Surrogate-model predictions

formula & symmetry & case & functional & result \\
\hline
polar orthorhombic HfO2 & - & Y_Hf-Cr_i complex & ML-predicted HSE06 & binding energy (positive if they attract) (between neutral defects) 3.65 eV \\
periclase (MgO) & - & In_Mg-Zn_Mg complex & surrogate HSE06 & binding energy (attraction positive) for In_Mg(0) + Zn_Mg(0) → In_Mg–Zn_Mg(0) 0.24 eV \\
α-quartz SiO2 & - & Se at a site normally held by O and Ge on the Si sublattice side by side & ML-HSE06 & binding energy with pair and constituents neutral 0.53 eV \\
crystalline InGaZnO4, with Ga and Zn ordered in rows & - & germanium replacing a gallium atom next to tungsten on the indium site & estimated HSE06 & binding energy for all-neutral constituents -0.34 eV \\
wurtzite GaN & P63mc & extra K atom between lattice sites and substitutional Si on the Ga site on neighbouring sites & estimated HSE06 & Fermi-level-dependent binding energy at the conduction band's bottom -0.46 eV \\
β-Ga2O3 & - & substitutional C on the O site directly beside one Nb atom in place of a host Ga atom & ML-predicted HSE06 & binding energy at E_F = the conduction band's bottom 0.8 eV \\
bixbyite Sc2O3 & - & nearest-neighbour pair of an extra Cr atom between lattice sites and interstitial Cr & estimated HSE06 & binding energy with pair and constituents neutral 1.02 eV \\
alpha-Al2O3 & - & As on Al's site next to S on O's site & ML-HSE06 & charge-neutral pair binding energy 0.87 eV \\
zinc-blende GaAs & - & substitutional nitrogen on the arsenic sublattice paired with strontium substituting for gallium & estimated HSE06 & binding energy for E_F pinned at the conduction band's bottom 0.94 eV \\
diamond cubic Si & - & Co interstitial paired with one Ni atom in an interstitial position at nearest-neighbour distance & surrogate HSE06 & equilibrium binding energy at the conduction band's bottom 0.18 eV \\
diamond (C) & - & nearest-neighbor pair of a Mn interstitial and a Br atom occupying a C site & ML-estimated HSE06 & energy gain upon Br_C(0) + Mn_i(0) → Br_C–Mn_i(0) 3.7 eV \\
wurtzite ZnO & - & complex of substitutional B on the Zn sublattice and a Sc_Zn substitution & ML-predicted HSE06 & complex binding energy with E_F at the valence band's top -0.31 eV \\
m-ZrO2 & - & single O vacancy as a nearest neighbour of the Li_Zr substitutional defect & ML-estimated HSE06 & binding energy (positive if they attract) (Li_Zr(-3) + v_O(0) → Li_Zr–v_O(-3)) 0.21 eV \\
bixbyite Y2O3 & - & Na on the Y sublattice next to Ge at a site normally held by Y & ML-predicted HSE06 & reaction energy gain for Ge_Y(+1) + Na_Y(0) → Ge_Y–Na_Y(+1) 0.86 eV \\
Si2N2O & Cmc21 & Ga_O substitution paired with Sc at a Si site & ML-HSE06 & binding energy associated with Ga_O(0) + Sc_Si(-1) → Ga_O–Sc_Si(-1) 0.51 eV \\
SiGe, ordered as zinc blende (the real alloy is random) & - & Sb occupying one Si site and one Sr atom in place of a host Ge atom on neighbouring sites & ML-predicted HSE06 & binding energy with the Fermi level at the valence band's top 0.35 eV \\